Estimates from a network trained on simulations for known or invented materials.

K3BiY6Se12 [#147] / ML-r2SCAN + spin-orbit coupling / spin-splitting parameter α of the conduction band 0.000 eV Å
Ba6P3As [#148] / ML-r2SCAN + spin-orbit coupling / spin-splitting parameter α of the conduction band 0.000 eV Å
Ba2Lu3AlO8 [P-1] / ML-r2SCAN + spin-orbit coupling / spin-splitting parameter α of the conduction band 0.000 eV Å
CaSnGa2Se6 [#148] / ML-r2SCAN + spin-orbit coupling / spin-splitting parameter α of the conduction band 0.000 eV Å